{"compound": "FeSO3·3H2O", "space_group": "P21/c, no. 14", "system": "temp. 300 K", "method": "ML-r²SCAN+U", "lattice thermal conductivity without isotope scattering [W/m-K]": 2.00}